Machine-learning estimates, not calculations

estimated r2SCAN+rVV10 run on NiSi(001) on top of AgScO₂(112̄0) (remark: this method failed a lab check: work of separation) finished: work of separation W_sep = 1.94 J m-2
estimated r2SCAN+rVV10 run on YPt₂(111) on top of SrIn₂P₂(0001) (remark: this method failed a lab check: work of separation) finished: work of separation W_sep = 2.51 J m-2
estimated r2SCAN+rVV10 run on NdCuS₂(001) on top of Ag₂GeS₃(100) finished: work of separation W_sep = 0.65 J m-2
estimated r2SCAN+rVV10 run on BaBr₂(101) on top of monoclinic HfO₂(101̄) finished: work of separation W_sep = 0.75 J m-2
estimated r2SCAN+rVV10 run on LaPd₃(110) on top of cubic HfO₂(110) (remark: this method failed a lab check: work of separation) finished: work of separation W_sep = 1.57 J m-2
estimated r2SCAN+rVV10 run on Ta₂B(101) on top of NbB(111) finished: work of separation W_sep = 7.84 J m-2
estimated r2SCAN+rVV10 run on I41/amd WB(001) on Pnma NiSi(111) finished: work of separation W_sep = 3.63 J m-2
estimated r2SCAN+rVV10 run on Bi(011̄2) on top of BaSe₃(001) (remark: this method failed a lab check: work of separation) finished: work of separation W_sep = 0.4 J m-2
estimated r2SCAN+rVV10 run on Pm-3m Ni3Si(110) on R-3m SrCN2(01-12) (remark: this method failed a lab check: work of separation) finished: work of separation W_sep = 1.22 J m-2
estimated r2SCAN+rVV10 run on LiZn(111) on top of ZrS₂(0001) (remark: this method failed a lab check: work of separation) finished: work of separation W_sep = 1 J m-2
estimated r2SCAN+rVV10 run on ZrAl₃(001) on top of RbF(100) (remark: this method failed a lab check: work of separation) finished: work of separation W_sep = 0.56 J m-2
estimated r2SCAN+rVV10 run on P4/mbm V3B2(201) on Pm-3m BaSnO3(110) (remark: this method failed a lab check: work of separation) finished: work of separation W_sep = 3.51 J m-2
estimated r2SCAN+rVV10 run on ScAl₃(111) on top of SrHg(110) finished: work of separation W_sep = 1.6 J m-2
estimated r2SCAN+rVV10 run on IrGe(101) on top of PtSb(101̄0) finished: work of separation W_sep = 1.95 J m-2
estimated r2SCAN+rVV10 run on PtGe(011) on top of Pd₄Se(110) finished: work of separation W_sep = 3.01 J m-2
estimated r2SCAN+rVV10 run on Fm-3m Pt(100) on P63/mmc PdTe(0001) finished: work of separation W_sep = 2.94 J m-2
estimated r2SCAN+rVV10 run on Nb₃Au(110) on top of RbLuSe₂(0001) (remark: this method failed a lab check: work of separation) finished: work of separation W_sep = 0.47 J m-2
estimated r2SCAN+rVV10 run on ScPt(110) on top of Mo₂B(001) finished: work of separation W_sep = 3.66 J m-2
estimated r2SCAN+rVV10 run on Hf₅Si₃(0001) on top of WN(101̄2) finished: work of separation W_sep = 4.27 J m-2
estimated r2SCAN+rVV10 run on LiZn(110) on top of RbHoSe₂(101̄4) (remark: this method failed a lab check: work of separation) finished: work of separation W_sep = 0.81 J m-2
estimated r2SCAN+rVV10 run on CuInO₂(011̄2) on top of K₂PdCl₆(111) finished: work of separation W_sep = 0.79 J m-2
estimated r2SCAN+rVV10 run on Sc₅Si₃(0001) on top of Nd₂O₂S(0001) (remark: this method failed a lab check: work of separation) finished: work of separation W_sep = 1.57 J m-2
estimated r2SCAN+rVV10 run on Rh(110) on top of KCl(110) (remark: this method failed a lab check: work of separation) finished: work of separation W_sep = 0.66 J m-2
estimated r2SCAN+rVV10 run on Sm(0001) on top of CoGa₃(100) finished: work of separation W_sep = 2.91 J m-2
estimated r2SCAN+rVV10 run on Ru₂Si(010) on top of KLaS₂(101̄4) (remark: this method failed a lab check: work of separation) finished: work of separation W_sep = 1.33 J m-2
estimated r2SCAN+rVV10 run on Sn(110) on top of hexagonal CdSe(101̄0) (remark: this method failed a lab check: work of separation) finished: work of separation W_sep = 0.58 J m-2
estimated r2SCAN+rVV10 run on Pd₃B(010) on top of TaSb₂(101̄) finished: work of separation W_sep = 2.31 J m-2
estimated r2SCAN+rVV10 run on Ti₂C(111) on top of Al(111) finished: work of separation W_sep = 3.71 J m-2
estimated r2SCAN+rVV10 run on Na(100) on top of PtGe(011) finished: work of separation W_sep = 1.55 J m-2
estimated r2SCAN+rVV10 run on PtAl(111) on top of Pt₂Ge₃(100) finished: work of separation W_sep = 3.21 J m-2
estimated r2SCAN+rVV10 run on I41md NbP(101) on P63/mmc BN(0001) (remark: this method failed a lab check: work of separation) finished: work of separation W_sep = 0.33 J m-2
estimated r2SCAN+rVV10 run on HfIr₃(100) on top of LiCoO₂(101̄4) (remark: this method failed a lab check: work of separation) finished: work of separation W_sep = 3.64 J m-2